Estimates, from a fitted model

Columns: ML-estimated Debye temperature [K]; ML-estimated thermal conductivity [W/(m K)]
HoNb2AlTe2 = 264 3.9
Ru0.9Re0.1O2 = 536 16
Sm2FeB4 [Ibam] = 504 5.3
Ba0.47Sr0.53Pb3 = 129 11
ErTe3Si5 = 256 4.0
Eu2MgAs2 = 250 1.6
Mg2As0.72Ir5Ta1.4Nb0.6 = 291 14
PrMg7Au3 [R-3c] = 249 25
PrGe3Ru = 295 18
Rb4V2O7 = 231 1.3
chromium diarsenide = 431 6.4
Li2Fe5P = 413 11
CaSi3Os = 360 10
scandium orthoarsenate = 584 9
Ca3.62Y0.38Bi3 = 189 0.9
Mg0.5Fe0.5S = 364 2.8
Mg3In2 [P-3m1] = 225 51
Ba0.3K0.7SbO3 [Pm-3m] = 524 4.0
LuTi4Ga20 [I4/m] = 332 17
Cr0.45Mo0.55B2 = 802 38
In2FeTe4 = 172 1.7
SiAs2Ir5 [I4/mcm] = 242 7.4
molybdenum monosulfide = 368 14
Lu2Re3Si5 = 330 7.3
Cd2.98Cu0.02Al3P5 = 326 3.7
SmBW4 = 318 16
GeRuTa = 278 5.0
calcium monophosphide = 409 4.0
KCoI3 = 119 0.74
Rb2Te2As = 131 0.64
LaNi2Sn2 = 250 18
Ba(CoSe)2 = 243 4.1